These calculated values have been blurred a little, so none is exact

| compound | space group | system | method | remark | result |
|---|---|---|---|---|---|
| wurtzite GaN | - | C in place of one Ga atom next to Ge at a Ga site | approximate HSE06 | at or just beyond a band edge in HSE06 | transition level above valence band (+1/0) 3.73 eV |
| CaF2 | Fm-3m | vacant Ca site in the first coordination shell of a vacancy on the Ca sublattice | approximate HSE06 | the host may rearrange around v_Ca–v_Ca(0); the host may rearrange around v_Ca–v_Ca(-1) | position of the 0/-1 level above the VBM 1.55 eV |
| rhombohedral perovskite LaAlO3 | - | magnesium substituting for aluminum | approximate HSE06 | - | ε(+1/0) referenced to the valence band edge 0.04 eV |
| HfSiO4 | I41/amd | nearest-neighbor pair of substitutional nitrogen on the oxygen sublattice and a N_O substitution | approximate HSE06 | - | 0/-2 thermodynamic level (from VBM) 3.31 eV |
| monoclinic HfO2 | - | Sr-on-Hf substitution next to one Nb atom in place of a host Hf atom | approximate HSE06 | the host may rearrange around Nb_Hf–Sr_Hf(+1) | +1/-1 ionization level above the VBM 0.72 eV |
| silicon | - | Ga on Si's site next to Ga on Si's site | approximate HSE06 | - | ε(-1/-2) above the valence band maximum 0.68 eV |
| HfZrO4 | Pc | Ti-on-Hf substitution as a nearest neighbour of one La atom in place of a host Zr atom, an ordered alloy | approximate HSE06 | - | thermodynamic charge transition level (0/-1) from the valence band 0.94 eV |
| hexagonal BN | - | B on N's site next to a vacancy of N | approximate HSE06 | - | +1/0 thermodynamic level (from VBM) 2.21 eV |
| wurtzite AlN | - | Y replacing an Al atom beside Ge on the Al site | approximate HSE06 | the host may rearrange around Ge_Al–Y_Al(-1); the host may rearrange around Ge_Al–Y_Al(-2); some electrons of Ge_Al–Y_Al(-2) may be the host's own; a lower state of Ge_Al–Y_Al(-2) may be missing | thermodynamic -1/-2 level above the valence band 5.49 eV |
| germanium | - | As on Ge's site next to Bi on Ge's site | approximate HSE06 | - | E(+2/0) − E_VBM 0.08 eV |
| wurtzite ZnO | P63mc | Sn_Zn substitutional defect and the Cl-on-O substitution on neighbouring sites | approximate HSE06 | - | thermodynamic charge transition level (+3/+1) from the valence band 2.16 eV |
| cubic InP | F-43m | nearest-neighbor pair of a P vacancy and C substituting for P | approximate HSE06 | - | E(+2/0) − E_VBM 0.76 eV |
| α-quartz SiO2 | - | C on O's site next to interstitial Na | approximate HSE06 | C_O–Na_i(+1) is lower with its parts further apart | location of ε(+1/0) above the valence band edge 2.81 eV |
| 4H-SiC | - | Cl on C's site next to Ti on Si's site | approximate HSE06 | - | thermodynamic charge transition level (+1/0) from the valence band 2.73 eV |
| diamond | - | As substituting for C paired with Mg at a C site | approximate HSE06 | - | transition level above valence band (0/-1) 3.38 eV |
| beta-Si3N4 | P63/m | Mg_Si-O_i complex | approximate HSE06 | Mg_Si–O_i(+1) can rearrange into a lower defect; Mg_Si–O_i(0) can rearrange into a lower defect; Mg_Si–O_i can rearrange into a lower defect | E(+1/0) − E_VBM 0.43 eV |